These calculated values have been blurred a little, so none is exact

Crystal, Symmetry, System, Theory, Remark, Result
ZnO, P63mc, "interstitial Mg diffusion, wurtzite, charge +2", approximate r2SCAN, -, rate-limiting migration barrier (within the (0 0 1) plane) 0.55 eV
Si2N2O, Cmc21, "0 state of the interstitial Ag atom, orthorhombic, unpaired electrons: 1", approximate r2SCAN, -, long-range migration barrier (along [0 0 1]) 0.37 eV
In2O3, Ia-3, "Ni in interstitial configuration [+2], bixbyite, unpaired electrons: 2", approximate r2SCAN, -, long-range migration barrier (in all three dimensions) 0.99 eV
bulk 2H-MoS2, -, interstitially diffusing Pd in charge state 0, approximate HSE06, -, migration barrier (within the (0 0 1) plane) 0.5 eV
MgO, Fm-3m, "N_O-V_O pair carrying total charge -1, rock-salt", approximate HSE06, -, activation energy for migration (in all three dimensions) 5.17 eV
TiSi2, -, "Ni on the Ti site paired with a Ti vacancy, C54", approximate r2SCAN, -, migration barrier (along [1 1 0]) 3.54 eV
Al2O3, R-3c, "diffusing Ga interstitials in charge state +3, corundum", approximate r2SCAN, -, migration enthalpy (in all three dimensions) 2.75 eV
"crystalline InGaZnO4, with Ga and Zn ordered in rows", -, Si in interstitial configuration with charge +4, approximate r2SCAN, "In r2SCAN a form with the displaced host atom further from the guest, or the host further rearranged, lies up to 0.4 eV below the lowest compact form", migration enthalpy (along [0 1 0]) 1.95 eV
BeO, -, "Co interstitial carrying total charge 0, wurtzite, unpaired electrons: 1", approximate r2SCAN, -, hopping barrier for long-range diffusion (within the (0 0 1) plane) 0.03 eV
β-Ga2O3, -, interstitially diffusing La in charge state +3, approximate r2SCAN, "r2SCAN's barrier changed by +0.32 eV from the smaller supercell to the larger, so it may not be converged in the cell's size; In r2SCAN a form with the displaced host atom further from the guest, or the host further rearranged, lies up to 0.8 eV below the lowest compact form; The r2SCAN search in 90 sites also met a path whose top is at only about 1.1 eV", diffusion barrier (along [0 1 0]) 1.69 eV
TiO2, -, "Ru on interstitial sites, q = +4, anatase, unpaired electrons: 2", approximate HSE06, -, diffusion barrier (in all three dimensions) 1.75 eV
zinc-blende ZnTe, -, Al_int^+1, approximate r2SCAN, -, long-range migration barrier (in all three dimensions) 1.26 eV
Pt, -, "Co_Pt–V_Pt pair, fcc", approximate r2SCAN, "In r2SCAN the guest polarises the host, so that the supercell has 24 Bohr magnetons at the lowest form, and 20 at the saddle; The program warned of saddle_point at the lowest form or on the highest hop, so an electronic state may not be the lowest", migration energy (in all three dimensions) 1.21 eV
rutile GeO2, -, Nb substituting Ge and migrating via a Ge vacancy with charge -3, approximate r2SCAN, -, migration barrier (along [0 0 1]) 4.34 eV
BN, F-43m, "0 state of Fe atom at an interstitial site, zinc-blende, unpaired electrons: 2", approximate r2SCAN, -, migration barrier (in all three dimensions) 1.16 eV
GaN, -, "Ru atom at an interstitial site in charge state +2, wurtzite", approximate HSE06, "At the highest saddle the closed shell isn't the lowest electronic state; If the spin changes on the way, to 2 unpaired electrons, the barrier in r2SCAN could be as low as 2.25 eV; If the spin changes on the way, to 2 unpaired electrons, the barrier in HSE06 could be as low as 2.46 eV", migration barrier (within the (0 0 1) plane) 2.83 eV
zinc-blende ZnSe, -, Al interstitial carrying total charge +3, approximate r2SCAN, "In r2SCAN a form with the displaced host atom further from the guest, or the host further rearranged, lies up to 0.2 eV below the lowest compact form", hopping barrier for long-range diffusion (in all three dimensions) 1.4 eV
3C-SiC, -, Na interstitial [+1], approximate HSE06, -, kinetic barrier to long-range diffusion (in all three dimensions) 2.21 eV
orthorhombic YF3, -, Ar in interstitial configuration in the 0 charge state, approximate r2SCAN, In r2SCAN another form that isn't compact lies up to 0.2 eV below the one that the barrier counts from, activation energy for migration (along [0 1 0]) 0.38 eV
rhombohedral LiTaO3, -, Ge interstitial with charge +4, approximate HSE06, -, migration barrier (in all three dimensions) 3.32 eV
ZrO2, -, "Sb atom at an interstitial site [+5], monoclinic", approximate r2SCAN, "r2SCAN's barrier changed by -0.31 eV from the smaller supercell to the larger, so it may not be converged in the cell's size", migration enthalpy (along [1 0 1]) 2.17 eV